Surrogate-model predictions

With surrogate HSE06, we obtain for a V_P vacancy next to an extra, interstitial O atom in zinc-blende InP (F-43m) a stabilization energy of the pair in v_P(+1) + O_i(0) → v_P–O_i(+1) of 1.2 eV.
Calculations on an Al atom occupying an In site next to a N atom at an interstitial site in bixbyite In2O3 (Ia-3) with estimated HSE06 yield a binding energy of the 0 complex of 0.55 eV.